# Output of a DFT surrogate for known or invented materials (not calculations)

When Bi3AgGeTe7 (P63) is calculated with ML-r2SCAN+rVV10, the valence-band separation Ev1 − Ev2 is 0.03 eV.

We ran ML-r²SCAN on Bi2(SO3)3 (P63/m) and found that its valence-band separation Ev1 − Ev2 is 0.01 eV.

When Zn4Se3S (R3m) is calculated with ML-r²SCAN, the valence-band separation Ev1 − Ev2 is 0.00 eV.

When tetragonal K4US5 (I4/m, tetragonal) is calculated with ML-r2SCAN+rVV10, the valence-band separation Ev1 − Ev2 is 0.02 eV.

When monoclinic Lu2Ti4O11 (C2/c, monoclinic) is calculated with ML-r²SCAN, the valence-band separation Ev1 − Ev2 is 0.00 eV.

We ran ML-r²SCAN on monoclinic ordered Ca2Hf0.125Zr0.875CdS5 (C2, monoclinic) and found that its valence-band separation Ev1 − Ev2 is 0.00 eV.

We ran ML-r2SCAN+rVV10 on C10H10O7 (P-1) and found that its valence-band separation Ev1 − Ev2 is 0.04 eV.

When monoclinic SrTmAgS3 (C2/m, monoclinic) is calculated with ML-r²SCAN, the valence-band separation Ev1 − Ev2 is 0.66 eV.

When InAlSe3S2 (Cc) is calculated with ML-r2SCAN+rVV10, the valence-band separation Ev1 − Ev2 is 0.17 eV.

We ran ML-r²SCAN on tetragonal AcOCl (actinium oxychloride) (P4/nmm, tetragonal) and found that its valence-band separation Ev1 − Ev2 is 0.00 eV.

When hexagonal ordered BaAgAs0.5P0.5 (P-6m2, hexagonal) is calculated with ML-r2SCAN+rVV10, the valence-band separation Ev1 − Ev2 is 0.00 eV.

When CsAgHg6AsP2Br5 (P-1) is calculated with ML-r2SCAN+rVV10, the valence-band separation Ev1 − Ev2 is 0.18 eV.

We ran ML-r2SCAN+rVV10 on monoclinic HgSbAsS4 (Pc, monoclinic) and found that its valence-band separation Ev1 − Ev2 is 0.05 eV.

When tetragonal ordered Mg0.8Cd0.2Se (I-4m2, tetragonal) is calculated with ML-r²SCAN, the valence-band separation Ev1 − Ev2 is 0.00 eV.

We ran ML-r²SCAN on Na2Ga2GeS6 (Fdd2) and found that its valence-band separation Ev1 − Ev2 is 0.00 eV.

When trigonal TiTaN3 (P3m1, trigonal) is calculated with ML-r²SCAN, the valence-band separation Ev1 − Ev2 is 0.44 eV.

When triclinic Si13H8BrNO3 (P-1, triclinic) is calculated with ML-r2SCAN+rVV10, the valence-band separation Ev1 − Ev2 is 0.04 eV.

When monoclinic AuGe2BO6 (C2, monoclinic) is calculated with ML-r²SCAN, the valence-band separation Ev1 − Ev2 is 0.56 eV.

When GeAu2Cl8 (I422) is calculated with ML-r2SCAN+rVV10, the valence-band separation Ev1 − Ev2 is 0.00 eV.

We ran ML-r²SCAN on orthorhombic CaLaCuSe2S (Cmcm, orthorhombic) and found that its valence-band separation Ev1 − Ev2 is 0.00 eV.

We ran ML-r2SCAN+rVV10 on trigonal Sr2PbCl6 (P-31m, trigonal) and found that its valence-band separation Ev1 − Ev2 is 0.86 eV.

We ran ML-r²SCAN on monoclinic Na2Gd(CO3)(PO4) (P2_1/m, monoclinic) and found that its valence-band separation Ev1 − Ev2 is 0.00 eV.

We ran ML-r2SCAN+rVV10 on monoclinic Ge6H6N2O2Te (P2_1/c, monoclinic) and found that its valence-band separation Ev1 − Ev2 is 0.01 eV.

When monoclinic CeAg3At7 (Cm, monoclinic) is calculated with ML-r2SCAN+rVV10, the valence-band separation Ev1 − Ev2 is 0.03 eV.